{"formula": "InICl2", "sg": "Pnma", "xc": "ML-HSE06+D3", "estimated band gap Eg [eV]": 3.1}
{"formula": "Sn4O5F6", "sg": "C2/m", "xc": "ML-G0W0 with spin-orbit coupling", "estimated band gap Eg [eV]": 4.7}